Estimated by a model fitted to DFT

hexagonal Y5Ge3 (10-10)/3C-Ag (100) interface | ML-r2SCAN+rVV10 | work of separation per unit area: 2.17 J/m2
cubic niobium-germanium (100)/rutile-type ruthenium dioxide (110) interface | ML-r2SCAN+rVV10 | work of separation per unit area: 4.34 J/m2
hexagonal Ti3Se4 (10-10)/cubic potassium hexachlorostannate (110) interface | ML-r2SCAN+rVV10 (remark: this method failed a lab check: work of separation) | work of separation per unit area: 1.31 J/m2
ε-Cu15Si4 (100)/cubic perovskite rubidium calcium fluoride (100) interface | ML-r2SCAN+rVV10 (remark: this method failed a lab check: work of separation) | work of separation per unit area: 0.63 J/m2
face-centered cubic aluminum (110)/tetragonal zirconium trialuminide (101) interface | ML-r2SCAN+rVV10 | work of separation per unit area: 2.37 J/m2
orthorhombic FeAl3Si2 (001)/cubic cesium hexafluorogermanate (110) interface | ML-r2SCAN+rVV10 (remark: this method failed a lab check: work of separation) | work of separation per unit area: 0.55 J/m2
ζ-Fe2N-type divanadium carbide (010)/trigonal Ti3O (0001) interface | ML-r2SCAN+rVV10 | work of separation per unit area: 5.01 J/m2
tetragonal tungsten disilicide (001)/hexagonal technetium (10-10) interface | ML-r2SCAN+rVV10 | work of separation per unit area: 4.75 J/m2
trigonal Ni2In3 (10-10)/cubic Laves phase LuIr2 (111) interface | ML-r2SCAN+rVV10 | work of separation per unit area: 3.46 J/m2
orthorhombic magnesium silicon nitride (010)/orthorhombic distrontium silicide (100) interface | ML-r2SCAN+rVV10 | work of separation per unit area: 1.19 J/m2
zinc-blende boron nitride (100)/cubic magnesium aluminate (100) interface | ML-r2SCAN+rVV10 | work of separation per unit area: 3.21 J/m2
Cmcm DyCl3(001) on Im-3 IrAs3(110) | ML-r2SCAN+rVV10 | work of separation per unit area: 0.55 J/m2
orthorhombic AuSn4 (010)/orthorhombic copper monotelluride (001) interface | ML-r2SCAN+rVV10 | work of separation per unit area: 0.37 J/m2
monoclinic Ni5Ge3 (110)/hexagonal hafnium (10-11) interface | ML-r2SCAN+rVV10 | work of separation per unit area: 4.27 J/m2
Cmcm TaB(010) on Pnma Nb2C(100) | ML-r2SCAN+rVV10 | work of separation per unit area: 5.48 J/m2
Pd(111) on TaB(101) (CrB structure) | ML-r2SCAN+rVV10 (remark: this method has passed no lab check, and failed one on pairs that react) | interface separation energy: 4.61 J/m2
hexagonal zirconium (0001)/double perovskite tricalcium tungstate (001) interface | ML-r2SCAN+rVV10 (remark: this method failed a lab check: work of separation) | work of separation per unit area: 2.31 J/m2
interface between chromium (110) and Pd-ended PdCoO2 (0001) (delafossite type) | ML-r2SCAN+rVV10 (remark: this method has passed no lab check, and failed one on pairs that react) | interface separation energy: 5.64 J/m2
cubic carbon (110)/monoclinic vanadium pentoxide (001) interface | ML-r2SCAN+rVV10 | work of separation per unit area: 1.07 J/m2
orthorhombic Ir3Si4 (100)/orthorhombic calcium stannate (010) interface | ML-r2SCAN+rVV10 (remark: this method failed a lab check: work of separation) | work of separation per unit area: 2.85 J/m2
tetragonal dimolybdenum boride (211)/tetragonal NbPd3 (112) interface | ML-r2SCAN+rVV10 | work of separation per unit area: 4.26 J/m2
hexagonal thulium (10-11)/CrB-type tantalum monoboride (010) interface | ML-r2SCAN+rVV10 | work of separation per unit area: 3.93 J/m2
hcp erbium (10-10)/B32 LiGa (100) interface | ML-r2SCAN+rVV10 | work of separation per unit area: 2.15 J/m2
cubic niobium-tin (111)/cubic actinium dihydride (111) interface | ML-r2SCAN+rVV10 | work of separation per unit area: 2.22 J/m2
P63/mmc Nb4AlC3(0001) on Fm-3m Na2S(111) | ML-r2SCAN+rVV10 (remark: this method failed a lab check: work of separation) | work of separation per unit area: 0.84 J/m2
cubic iridium (111)/trigonal tantalum hemicarbide (01-11) interface | ML-r2SCAN+rVV10 | work of separation per unit area: 5.06 J/m2
interface between lead (111) and barium fluoride (110) (fluorite type) | ML-r2SCAN+rVV10 (remark: this method failed a lab check: a work of adhesion's change between two substrates) | interface separation energy: 0.28 J/m2
Pm-3m TiRu(110) on P6/mmm AlB2(10-12) | ML-r2SCAN+rVV10 | work of separation per unit area: 4.21 J/m2
D03-ordered triiron aluminide (110)/3C-Ag (111) interface | ML-r2SCAN+rVV10 | work of separation per unit area: 2.71 J/m2
α-Li2O (111)/trigonal SrMg2Sb2 (0001) interface | ML-r2SCAN+rVV10 | work of separation per unit area: 0.66 J/m2
CsCl-type HoRh (110)/hexagonal Hf5Ge3 (10-10) interface | ML-r2SCAN+rVV10 | work of separation per unit area: 3.31 J/m2
interface between rhodium (001) and Mg-ended potassium magnesium fluoride (001) (cubic perovskite type) | ML-r2SCAN+rVV10 (remark: this method failed a lab check: a work of adhesion's change between two substrates) | interface separation energy: 0.65 J/m2